Formula	Space group	Case	Functional	Remark	Result
amorphous GeO<sub>2</sub>–TiO<sub>2</sub> (94 mol% GeO<sub>2</sub>, 6 mol% TiO<sub>2</sub>)	-	-	an ML model of a learned potential	-	density (d) 3.1 g/cm^3
SrAcScO4	I4mm	-	ML-DFT-r2SCAN	-	heat of formation -3.6 eV per atom
ScGeSe<sub>3</sub>	R-3, No. 148	germanium-on-scandium antisite	ML-r2SCAN+rVV10 with HSE06 band edges	further charges may be stable	(1−/0) level relative to the valence band maximum 1.0 eV
amorphous In44Sn26Ga24Al6 oxide	-	-	ML-r2SCAN+rVV10	a learned potential made the glass	modulus of elasticity 117 GPa
LaCu<sub>2</sub>(0001)/tetragonal GeO<sub>2</sub>(100) contact	-	-	ML-r2SCAN+rVV10 with HSE06 band edges	this method failed a lab check	n-type SBH -0.3 eV
Ti<sub>5</sub>HgSn<sub>8</sub>	P-6m2, No. 187	-	ML-DFT-r2SCAN	-	electron-phonon resistivity at 300 K 75 uOhm cm
amorphous Nb<sub>34</sub>As<sub>12</sub>Te<sub>49</sub>Se<sub>5</sub> (at.%)	-	-	ML-r2SCAN+rVV10	a learned potential made the glass	modulus of elasticity 38 GPa
SrMg2Sn5Au5	P6/m	-	ML-DFT-r2SCAN	-	heat of formation -0.4 eV per atom
Bi<sub>2</sub>InO<sub>5</sub>	Pnma, No. 62	(001) surface plane	ML-DFT-r2SCAN	-	specific surface energy 0.5 J/m2
Zn<sub>2</sub>(OH)<sub>2</sub>ClF	Pmc2<sub>1</sub>, No. 26	-	ML-r2SCAN+rVV10	-	shear modulus μ 23 GPa
amorphous B<sub>39</sub>N<sub>36</sub>Si<sub>25</sub> (2.050 g/cm3)	-	-	ML-r2SCAN+rVV10	a learned potential made the glass	per-atom formation energy -0.5 eV per atom
HfSi(210)/MgTa<sub>2</sub>O<sub>6</sub>(101) contact	-	-	ML-r2SCAN+rVV10 with HSE06 band edges	this method failed a lab check	n-type SBH 0.6 eV
Rb2Pu(AlO3)2	R-3m	-	ML-DFT-r2SCAN	-	estimated E<sub>gap</sub> 1.0 eV
AcBr<sub>3</sub>	P6<sub>3</sub>/m, No. 176	(21-30) surface plane	ML-DFT-r2SCAN	-	ionization energy 7.4 eV
Ba<sub>x</sub>Pb<sub>1−x</sub>TiO<sub>3</sub> (x = 0.5)/KNbO<sub>3</sub> interface (substrate: LaScO<sub>3</sub>(001))	-	-	an ML model of a dielectric-dependent hybrid + SOC	this method failed a lab check	conduction band lineup (KNbO<sub>3</sub> measured from Ba<sub>0.5</sub>Pb<sub>0.5</sub>TiO<sub>3</sub>) -0.3 eV
CaTcB<sub>4</sub>	Pbam, No. 55	-	ML-DFT-r2SCAN	-	electron-phonon resistivity at 300 K 56 uOhm cm
NaHF<sub>2</sub>	R-3m, No. 166	-	ML-DFT-r2SCAN	-	m<sub>h</sub>* 8 m_0
Y3Ni5	P42/mnm	(101) surface	ML-DFT-r2SCAN	-	specific surface energy 1.4 J/m2
PuTe<sub>2</sub>I<sub>2</sub>	C2/m, No. 12	(001) surface plane	ML-r2SCAN+rVV10	-	ionization energy 5.6 eV
YMg<sub>2</sub>Co<sub>6</sub>Ge<sub>6</sub>Rh<sub>3</sub>	P3, No. 143	-	ML-DFT-r2SCAN	-	electron-phonon resistivity at 300 K 57 uOhm cm
La<sub>3</sub>Se<sub>4</sub> contact to Si(100), with Ca segregated at the interface	-	-	ML-r2SCAN with HSE06 band edges	this method failed a lab check	n-type SBH 0.2 eV
Mg<sub>5</sub>Cr<sub>7</sub>O<sub>16</sub>	Cmm2, No. 35	(111) surface plane	ML-DFT-r2SCAN	-	specific surface energy 1.6 J/m2
GePbSe<sub>3</sub>O	I4<sub>1</sub>/a, No. 88	(101) surface plane, from the bulk band edges	ML-DFT-HSE06	-	ionization energy 6.0 eV
Rb2NbF6	P-3m1	at 300 K	ML-DFT-r2SCAN	-	lattice thermal conductivity without isotope scattering 0.9 W/mK